Q: What does ML-r²SCAN with HSE06 band edges give for LaTe on top of Si(001), with Sr segregation (remark: this method failed a lab check)?
A: The hole barrier is 0.70 eV.

Task: estimate the ML-r²SCAN with HSE06 band edges result for Gd on top of 4H-SiC(0001) (remark: this method failed a lab check; 4f levels left out).
Answer: hole barrier 2.02 eV

Q: What does ML-r²SCAN with HSE06 band edges give for Nb3Ga2 on top of F-terminated diamond(111) (remark: this method failed a lab check)?
A: The hole barrier is 4.55 eV.

Task: estimate the ML-r²SCAN with HSE06 band edges result for Zr2Cu on ZnTe(110) (remark: this method failed a lab check).
Answer: hole barrier 1.12 eV

Task: estimate the ML-r²SCAN with HSE06 band edges result for Nb3Ga on top of Ge(110) (remark: this method failed a lab check).
Answer: hole barrier 0.14 eV

Task: estimate the ML-r²SCAN with HSE06 band edges result for Sn on top of GaN(0001) (remark: this method failed a lab check).
Answer: hole barrier 2.35 eV

Task: estimate the ML-r²SCAN with HSE06 band edges result for ScCu2Ga on top of Si(001), with In segregation (remark: this method failed a lab check).
Answer: hole barrier 0.91 eV

Task: estimate the ML-r²SCAN with HSE06 band edges result for WN on InP(110) (remark: this method failed a lab check).
Answer: hole barrier 1.14 eV